Machine-learning estimates, not calculations

## hafnon (HfSiO4), nearest-neighbour pair of the N-on-O substitution and substitutional Ga on the Si site
ML-estimated HSE06 results
association energy for Ga_Si(-1) + N_O(0) → Ga_Si–N_O(-1): 0.21 eV

## 2H-MoS2 (P63/mmc), Sn substituting for Mo beside Si substituting for Mo
ML-estimated HSE06 results
binding energy (attraction positive) for Si_Mo(-1) + Sn_Mo(-1) → Si_Mo–Sn_Mo(-2): 0.23 eV

## diamond, nearest-neighbor pair of interstitial chlorine and fluorine at a carbon site
ML-predicted HSE06 results
pair binding energy for a Fermi level at the conduction band's bottom: 4.96 eV

## monoclinic HfO2, nearest-neighbour pair of Ba substituting for Hf and C at a site normally held by Hf
ML-predicted HSE06 results
binding energy evaluated at the host's own trapped hole's level: 1.05 eV

## α-quartz SiO2, niobium atom occupying a silicon site next to a Zn_Si substitution
estimated HSE06 results
neutral-state association energy: 4.43 eV

## baddeleyite (ZrO2), Sr in place of one Zr atom paired with an extra, interstitial C atom
ML-HSE06 results
binding energy (positive if they attract) (Sr_Zr(-2) + C_i(-1) → Sr_Zr–C_i(-3)): 0.03 eV

## 3C-SiC, Au_Si substitutional defect paired with a single O atom replacing C at nearest-neighbour distance
surrogate HSE06 results
binding energy at E_F = the conduction band's bottom: 3.57 eV

## zinc-blende InP (F-43m), single Al atom replacing In next to Te at a site normally held by P
ML-predicted HSE06 results
binding energy (positive if they attract) (between neutral defects): 0.03 eV